Machine-learning estimates, not calculations

Task: estimate the surrogate r2SCAN+rVV10 result for F-43m LiAlGe(110) on R-3m RbNdS2(10-14).
Answer: separation work 0.7 J m-2

Task: estimate the surrogate r2SCAN+rVV10 result for Pm-3m RuAl(110) on I4/mmm Cs2HgO2(101) (remark: this method failed a lab check: work of separation).
Answer: separation work 0.4 J m-2

Task: estimate the surrogate r2SCAN+rVV10 result for NiAl (110)/Nb (110).
Answer: separation work 3.9 J m-2

Task: estimate the surrogate r2SCAN+rVV10 result for AuSn (10-11)/PtS (101) (remark: this method failed a lab check: work of separation).
Answer: separation work 1.5 J m-2

Task: estimate the surrogate r2SCAN+rVV10 result for P21/c MoO2(100) on Fm-3m VN(100).
Answer: separation work 1.8 J m-2

Task: estimate the surrogate r2SCAN+rVV10 result for ilmenite-structured ZnTiO<sub>3</sub> (0001) with a Ce (111) overlayer (remark: this method failed a lab check: a work of adhesion's change between two substrates).
Answer: ideal work of separation (W<sub>sep</sub>) 2.1 J m-2

Q: What does surrogate r2SCAN+rVV10 give for P-6m2 WC(10-11) on I41/amd YPO4(110) (remark: this method failed a lab check: work of separation)?
A: The separation work is 1.2 J m-2.

Q: What does surrogate r2SCAN+rVV10 give for VB<sub>2</sub> (10-12)/Zr<sub>3</sub>Al<sub>3</sub>C<sub>5</sub> (0001)?
A: The separation work is 3.2 J m-2.

Q: What does surrogate r2SCAN+rVV10 give for TaSi<sub>2</sub> (10-10)/GeSe (100) (remark: this method failed a lab check: work of separation)?
A: The separation work is 1.6 J m-2.

Q: What does surrogate r2SCAN+rVV10 give for TbZn (111)/AlF<sub>3</sub> (10-11) (remark: this method failed a lab check: work of separation)?
A: The separation work is 1.7 J m-2.

Q: What does surrogate r2SCAN+rVV10 give for orthorhombic CsPbBr<sub>3</sub> (010)/SrSnO<sub>3</sub> (101)?
A: The separation work is 1.1 J m-2.

Q: What does surrogate r2SCAN+rVV10 give for Ca (111)/SrMg (111)?
A: The separation work is 1 J m-2.

Task: estimate the surrogate r2SCAN+rVV10 result for P63/mmc Zr(0001) on I-4 ZnGa2Te4(100) (remark: this method failed a lab check: work of separation).
Answer: separation work 1.9 J m-2

Q: What does surrogate r2SCAN+rVV10 give for P4/nmm ZrSiSe(001) on P6322 Ni3N(11-21)?
A: The separation work is 1.2 J m-2.

Task: estimate the surrogate r2SCAN+rVV10 result for P6/mmm BaAg5(11-21) on C2/m Pt3Si(11-1).
Answer: separation work 2.4 J m-2

Task: estimate the surrogate r2SCAN+rVV10 result for ScTe (10-10)/LaCu<sub>2</sub> (10-11).
Answer: separation work 0.9 J m-2

Task: estimate the surrogate r2SCAN+rVV10 result for Al (111)/Zr (10-10).
Answer: separation work 3.1 J m-2

Task: estimate the surrogate r2SCAN+rVV10 result for LuRh<sub>2</sub> (100)/Sr<sub>3</sub>P<sub>2</sub>O<sub>8</sub> (01-15) (remark: this method failed a lab check: work of separation).
Answer: separation work 1.4 J m-2

Task: estimate the surrogate r2SCAN+rVV10 result for Ge (111)/GaAs (111)B.
Answer: separation work 1.6 J m-2

Q: What does surrogate r2SCAN+rVV10 give for Na<sub>3</sub>OCl (100)/ZnIn<sub>2</sub>Te<sub>4</sub> (001)?
A: The separation work is 1.2 J m-2.

Q: What does surrogate r2SCAN+rVV10 give for GeF<sub>2</sub> (011)/CaZrO<sub>3</sub> (010)?
A: The separation work is 1.4 J m-2.

Task: estimate the surrogate r2SCAN+rVV10 result for Tc (10-10)/Zr<sub>5</sub>Al<sub>3</sub>C (10-10).
Answer: separation work 4.3 J m-2

Q: What does surrogate r2SCAN+rVV10 give for Hf (10-10)/NbPd<sub>3</sub> (112)?
A: The separation work is 4.2 J m-2.

Task: estimate the surrogate r2SCAN+rVV10 result for R-3m SrSn2As2(0001) on Cmc21 BaZnF4(110) (remark: this method failed a lab check: work of separation).
Answer: separation work 0.3 J m-2

Task: estimate the surrogate r2SCAN+rVV10 result for ZrRu (110)/TiO<sub>2</sub> (101) (P4<sub>2</sub>/mnm) (remark: this method failed a lab check: work of separation).
Answer: separation work 2.7 J m-2

Q: What does surrogate r2SCAN+rVV10 give for TaN (001) (rock salt type) with a Rh (111) overlayer (remark: this method has passed no lab check, and failed one on pairs that react)?
A: The ideal work of separation (W<sub>sep</sub>) is 4.6 J m-2.

Q: What does surrogate r2SCAN+rVV10 give for Ti<sub>2</sub>C (111)/BaI<sub>2</sub> (001) (remark: this method failed a lab check: work of separation)?
A: The separation work is 1.1 J m-2.

Q: What does surrogate r2SCAN+rVV10 give for Pa-3 PdAs2(100) on P21/m ZrS3(001) (remark: this method failed a lab check: work of separation)?
A: The separation work is 0.3 J m-2.

Task: estimate the surrogate r2SCAN+rVV10 result for Pd<sub>4</sub>Se (100)/Ca<sub>2</sub>SnO<sub>4</sub> (010) (remark: this method failed a lab check: work of separation).
Answer: separation work 1.7 J m-2

Task: estimate the surrogate r2SCAN+rVV10 result for YB<sub>12</sub> (111)/HfB<sub>2</sub> (0001).
Answer: separation work 8.7 J m-2

Q: What does surrogate r2SCAN+rVV10 give for I4/mcm CoSn2(110) on Im-3m Mo(110)?
A: The separation work is 3.4 J m-2.

Task: estimate the surrogate r2SCAN+rVV10 result for Ge (100)/tetragonal HfO<sub>2</sub> (001).
Answer: separation work 1 J m-2